Surrogate-model predictions

When Ca3BiN (110) with an AgTcO4 (112) overlayer is calculated with ML-predicted r²SCAN+rVV10, the ideal work of separation is 1.2 J/m².
We ran ML-predicted r²SCAN+rVV10 on PdAs2 (100) with an In (001) overlayer and found that its ideal work of separation is 1.4 J/m².
When NiS (11-20) with a Nb6C5 (110) overlayer is calculated with ML-predicted r²SCAN+rVV10, the ideal work of separation is 2.8 J/m².
We ran ML-predicted r²SCAN+rVV10 on ilmenite-type CaSnO3 (01-12) with a Pd3Sn (110) overlayer (remark: this method failed a lab check: work of separation) and found that its ideal work of separation is 1.3 J/m².
We ran ML-predicted r²SCAN+rVV10 on Pm-3m MgAu(100) on P6/mmm YGa2(10-11) and found that its ideal work of separation is 2.2 J/m².
When P63/mmc PdTe(10-10) on I-43m Li3NbO4(110) is calculated with ML-predicted r²SCAN+rVV10 (remark: this method failed a lab check: work of separation), the ideal work of separation is 0.3 J/m².
When Fd-3m YRh2(111) on P42/mnm GeO2(101) is calculated with ML-predicted r²SCAN+rVV10 (remark: this method failed a lab check: work of separation), the ideal work of separation is 3.2 J/m².
When Pnma NiGe(001) on P2/c InTaO4(010) is calculated with ML-predicted r²SCAN+rVV10 (remark: this method failed a lab check: work of separation), the ideal work of separation is 1.2 J/m².